A machine-learned model estimated all of the following values to approximate the stated functional; they are not calculations or measurements. Some random noise has been added.

Using surrogate HSE06, we find that the binding energy of the complex (neutral pair from neutral constituents, positive means attraction) for Se on Te's site next to interstitial Cl in ZnTe (F-43m) is 0.6 eV.
Turning to the Ir(111)/rock salt-structured KCl(001) junction incorporating 1.0e15 atoms/cm² of H (remark: not checked against measurements), the surrogate r²SCAN impurity-modified work of separation amounts to 0.1 J m⁻².
According to surrogate HSE06, the binding energy (positive means attraction) for neutral pair from neutral constituents for an yttrium–scandium defect pair (Y_Ge–Sc_i) in zinc-blende SiGe (compositionally ordered alloy) equals 2.5 eV.
[surrogate HSE06] The total association energy (energy released when the vacancy and all dopants come together, all species neutral) for the SZn3V complex in diamond cubic Si (Fd-3m) is 8.2 eV.
If you need the work of separation after relaxation for Sn(100) deposited over 1.2e15 atoms/cm² of P on Si3N4(0001) (β-silicon nitride type) (remark: not checked against measurements), surrogate r²SCAN gives about 0.7 J m⁻².
Estimated film-substrate work of separation (including relaxation, with the impurity remaining on the surface where it is more stable) for the Ir(111)/rock salt-structured TiN(110) interface with H at 7.9 atoms per nm² (remark: this method has passed no lab check, and failed one on pairs that react) (surrogate r2SCAN+rVV10): about 2.7 J m⁻².
The predicted interfacial segregation energy for the As-on-Si substitution sitting between the ScB12 (relaxed from COD 1511397) film and the Si(001) surface (remark: an idealized interface), using surrogate r²SCAN, is -1.12 eV.
For the niobium–hydrogen complex ($\mathrm{Nb_{i}}$–$\mathrm{H_{O}}$) in ZnO, the binding energy (positive if they attract) (between neutral defects) at the surrogate HSE06 level of theory is 0.9 eV.
Question: For the TiN(001)/rock salt-structured MgO(110) stack with a sheet density of 5.4e14 Cr atoms per cm² between the layers (remark: this method failed a lab check: a work of adhesion's change between two substrates), what is the relaxed interfacial work of separation in surrogate r2SCAN+rVV10? Answer: 2.1 J m⁻².
Using surrogate HSE06, we find that the Eb for neutral pair from neutral constituents (isolated defects minus complex) for the (Cl_Sb + Pdᵢ) complex in gallium antimonide-I is about 0.9 eV.
In this work, the binding energy for an extra Ni atom on the monolayer paired with the Si_Se substitutional defect at nearest-neighbour distance in single-layer WSe2 (remark: all defects neutral) at the surrogate HSE06 level is 2.37 eV.
The surrogate HSE06 pair binding energy (energy of the isolated neutral defects minus that of the neutral pair) for an extra Ta atom on the monolayer adjacent to one Mn atom in place of a host Te atom in single-layer MoTe2 is 1.7 eV.
The short answer is that the surrogate r²SCAN relaxed work of separation for Sb(0001) on fluorite-structured CoSi2(111) with F at an areal density of 5.5 nm^-2 trapped beneath the film (remark: not checked against measurements) is about 0.03 J m⁻².
